SrFe4O7 possesses an ML-estimated ΔH_f of -2.0 eV per atom.
KAg2Se2 possesses an ML-estimated ΔH_f of -0.49 eV per atom.